# Machine-learning estimates for real and hypothetical materials (not first-principles results)

[ML-DFT-r2SCAN] non-crystalline Co₈₂B₁₄C₄ (remark: a learned potential made the glass): mass density = 8.5 g/cm^3
[an ML model of a dielectric-dependent hybrid with spin–orbit coupling] LaScO₃/PbSnO₃ interface, pseudomorphic on La₀.₅Y₀.₅Sc₀.₅Lu₀.₅O₃(001) (remark: this method failed a lab check): conduction band step from the first layer to the second layer = -2.6 eV
[ML-r²SCAN with HSE06 band edges] GaAs (110) with a LaRh₂ overlayer (remark: this method failed a lab check): Schottky barrier Φn = 0.6 eV
[ML-DFT-HSE06] AgHgVO₄(110) slab (space group Pnma), from the bulk band edges: ionization potential = 7.4 eV
[ML-r²SCAN+rVV10] bilayer MgB2Se6 (remark: this method failed a lab check): reversible work of separation per unit interface area = 0.26 J m⁻²
[ML-r²SCAN with HSE06 band edges] LuAl₃O₆ (space group Pna2₁), Sb substituting for Al, growth conditions most conducive to defect formation (remark: further charges may be stable): E_form (EF at midgap) = 2.1 eV
[ML-DFT-r2SCAN] Al₃BiW₃Au₂O₁₈ (space group P1), neutral O vacancy, O-rich conditions: ΔEf = 1.6 eV
[ML-DFT-HSE06] AlV₃O₈(010) slab (space group P2₁/c), from the bulk band edges: ionization potential = 7.7 eV